crystal	symmetry	method	G-modulus [GPa]
AuCuSe2	C2/m	ML-r²SCAN+rVV10	15.4
NiLa2	Pnma	ML-r2SCAN	12.9
C10H9F3N2O	P2_1	ML-r²SCAN+rVV10	5.6
Ga2Al2Ba3	Immm	ML-PBEsol	14.6